At the ML-r²SCAN level, melt-quenched amorphous silicon-carbon-hydrogen (62 at.% Si, 17 at.% C and 21 at.% H, 2.418 g/cm3) (remark: a learned potential made the glass) shows a low-frequency dielectric constant of 15.0.
At the ML-r²SCAN level, amorphous Al48Ta41Y11 oxide (remark: a learned potential made the glass) shows a low-frequency dielectric constant of 13.4.
At the ML-r²SCAN level, melt-quenched amorphous Li0.53Si0.47O1.21 (remark: a learned potential made the glass) shows a low-frequency dielectric constant of 6.25.
According to ML-r²SCAN, melt-quenched amorphous Te0.39Zn0.37Ta0.24O1.75 (remark: a learned potential made the glass) has a low-frequency dielectric constant of 17.5.